Within ML-r2SCAN, TiIrCoRh in F$\bar{4}$3m is found to have an optical reflectivity R at 633 nm of 57.9 %.